{"compound": "Li(110) on top of Mg2Ge(111)", "method": "ML-r2SCAN+rVV10 with HSE06 band edges", "remark": "this method failed a lab check", "Schottky barrier to the conduction band [eV]": -0.1}
{"compound": "FePd3Al4", "space_group": "P4/mmm", "system": "neutral Al vacancy, Al-rich", "method": "ML-r2SCAN", "defect formation energy [eV]": 1.8}